Surrogate-model predictions

formula; symmetry; case; functional; result
4H-SiC; -; empty C lattice site and F at an interstitial site side by side; ML-estimated HSE06; stabilization energy of the pair in v_C(+1) + F_i(-1) → v_C–F_i(0) 2.56 eV
wurtzite AlN; -; Li substituting for Al adjacent to an interstitial Fe atom; surrogate HSE06; binding energy associated with Li_Al(-1) + Fe_i(+2) → Li_Al–Fe_i(+1) 3.01 eV
beta-Ga2O3; C2/m; vacancy of O next to interstitial vanadium (V, which isn't a vacancy); estimated HSE; binding energy ((v_O–vanadium_i) (q = +1) formed from v_O (q = 0) + vanadium_i (q = +1), > 0 is attractive) 0.54 eV
wurtzite GaN; -; Ge on Ga's site next to Sr on Ga's site; estimated HSE06; binding energy at E_F = the conduction band's bottom 0.55 eV